Rough figures, taken from calculations and perturbed at random

| Formula | Symmetry | System | Functional | Remark | Result |
|---|---|---|---|---|---|
| wurtzite aluminum nitride | - | Hf_Al-Ti_Al complex | approximate DFT-HSE06 | at or just beyond a band edge in HSE06 | (−/2−) thermodynamic transition level below the conduction band edge 0.14 eV |
| monoclinic hafnium oxide | - | La_Hf-S_O complex | approximate DFT-HSE06 | the host may rearrange around La_Hf–S_O(+3); a level of La_Hf–S_O may be missing | (3+/+) thermodynamic transition level below the conduction band edge 3.88 eV |
| zircon-type hafnium silicate | - | Si_Hf-Ti_Hf complex | approximate DFT-HSE06 | Si_Hf–Ti_Hf(-4) may not be converged | (3−/4−) thermodynamic transition level below the conduction band edge 0.49 eV |
| HZO | Pc | C_O-Sr_Hf complex, chemically ordered alloy | approximate DFT-HSE06 | C_O–Sr_Hf(+4) may not be converged; the host may rearrange around C_O–Sr_Hf(+2) | (4+/2+) thermodynamic transition level below the conduction band edge 2.59 eV |
| α-quartz silica | P3221 | N_O center | approximate DFT-HSE06 | - | (0/−) thermodynamic transition level below the conduction band edge 4.37 eV |